Estimated by a model fitted to DFT

ML-HSE06 predicts that Ru migration by the interstitial mechanism in HfO2 (P21/c) (monoclinic, charge 0) has a migration barrier of 2.7 eV.
surrogate r²SCAN gives platinum diffusing interstitially in BeO (P63mc, hexagonal) (wurtzite, singly positive) a migration barrier of 1.11 eV.
ML-estimated r²SCAN gives Na migration by the interstitial mechanism in LiTaO3 (R3c) (rhombohedral, charge +1) a migration barrier of 1.71 eV.
surrogate r²SCAN gives antimony diffusing interstitially in Cu2O (Pn-3m, cubic) (cuprite, singly positive) a migration barrier of 0.58 eV.
estimated HSE06 gives Va_{Ga}-mediated Nb_{Ga} diffusion in GaP (F-43m, cubic) (zinc-blende, singly negative) a migration barrier of 2.24 eV.
ML-HSE06 predicts that manganese diffusing interstitially in AlN (P63mc, hexagonal) (wurtzite, singly positive) has a migration barrier of 2.59 eV.
ML-predicted r²SCAN predicts that hydrogen diffusing interstitially in In2O3 (Ia-3, cubic) (bixbyite, singly positive) has a migration barrier of 0.98 eV.
ML-r²SCAN predicts that F migration by the interstitial mechanism in TiO2 (P42/mnm) (rutile, charge +1) has a migration barrier of 1.54 eV.
surrogate r²SCAN gives hafnium diffusing interstitially in WS2 (P63/mmc, hexagonal) (bulk 2H, singly positive) a migration barrier of 1.69 eV.
estimated r²SCAN predicts that niobium diffusing interstitially in ordered In0.5Ga0.5As (P-4m2, tetragonal) (ordered zinc-blende, doubly positive) has a migration barrier of 1.21 eV.
estimated r²SCAN predicts that tantalum diffusing interstitially in ZnSe (F-43m, cubic) (zinc-blende, triply positive) has a migration barrier of 1.38 eV.
ML-predicted r²SCAN gives Va_{C}-mediated Sc_{C} diffusion in C (Fd-3m, cubic) (diamond-cubic, singly negative) a migration barrier of 8.82 eV.
ML-r²SCAN predicts that tungsten diffusing interstitially in GeO2 (P42/mnm, tetragonal) (rutile, net charge +4) has a migration barrier of 2.06 eV.
ML-predicted r²SCAN gives antimony diffusing interstitially in YOF (R-3m, rhombohedral) (rhombohedral, singly negative) a migration barrier of 1.17 eV.
ML-predicted r²SCAN predicts that arsenic diffusing interstitially in YF3 (Pnma, orthorhombic) (orthorhombic, singly negative) has a migration barrier of 0.67 eV.
ML-estimated r²SCAN predicts that palladium diffusing interstitially in La2O3 (P-3m1, trigonal) (hexagonal, net charge 0) has a migration barrier of 0.68 eV.